Rough figures, taken from calculations and perturbed at random

Calculations on Al substituting for Hf immediately neighbouring a single Ti atom replacing Hf in m-HfO2 with approximate HSE06 yield a pair binding energy (Al_Hf(-1) + Ti_Hf(-1) → Al_Hf–Ti_Hf(-2)) of 0.04 eV.

With approximate HSE06, we obtain for Hf_i in the +2 charge state in wurtzite GaN (remark: In r2SCAN a form with the displaced host atom further from the guest, or the host further rearranged, lies up to 0.1 eV below the lowest compact form) a kinetic barrier to long-range diffusion (within the (0 0 1) plane) of 2.43 eV.

Calculations on La at a site normally held by Zr in the first coordination shell of the Si-on-Hf substitution in Hf0.5Zr0.5O2 in hafnia's polar orthorhombic form, with Hf and Zr in alternate (001) planes with approximate HSE06 yield a binding energy in the neutral charge state of 0.61 eV.

Calculations on the C_Si-O_N complex in β-Si3N4 with approximate HSE06 yield a pair binding energy for a Fermi level at mid-gap of 1.69 eV.

Calculations on mobile interstitial H, q = -1 in SiC (4H) with approximate r2SCAN yield a migration energy (within the (0 0 1) plane) of 2.3 eV.

With approximate HSE06, we obtain for migration of interstitial Ca in Sc2O3 (space group Ia-3) (bixbyite, charge +2) a migration enthalpy (in all three dimensions) of 2.43 eV.

Calculations on the Si_Al-Si_Al pair in wurtzite AlN (space group P63mc) with approximate HSE06 yield a transition level for +2/0 relative to the VBM of 3.76 eV.

Calculations on the Hf-on-Zr substitution in the first coordination shell of one F atom in place of a host O atom in monoclinic ZrO2 (space group P21/c) with approximate HSE06 yield a binding energy associated with F_O(0) + Hf_Zr(0) → F_O–Hf_Zr(0) of 0.09 eV.

Calculations on Sn replacing a Si atom paired with Sn replacing a Si atom in silicon with approximate HSE06 yield a binding energy (positive if they attract) (Fermi level at the conduction band's bottom) of 0.08 eV.

With approximate HSE06, we obtain for Al replacing a Mg atom paired with a Sc_Mg substitution in rock-salt MgO (remark: at or just beyond a band edge in HSE06) a +1/0 level, VBM-referenced of 6.57 eV.

With approximate HSE06, we obtain for a Ti atom occupying a Ga site beside a Li_Ga substitution in β-Ga2O3 a pair binding energy at total charge 0 of 0.67 eV.

Calculations on the N_Se-V_W complex in bulk 2H-WSe2 with approximate HSE06 (remark: N_Se–v_W(0) is lower with its parts further apart) yield a 0/-1 thermodynamic level (from VBM) of 0.14 eV.

With approximate HSE06, we obtain for Si on the In site next to interstitial H in zinc-blende InP (space group F-43m) a binding energy for all-neutral constituents of 0.35 eV.

With approximate HSE06, we obtain for a nearest-neighbor pair of a missing oxygen atom and nitrogen at an oxygen site in alpha-Al2O3 a +1/0 charge-state transition energy above the VBM of 4.53 eV.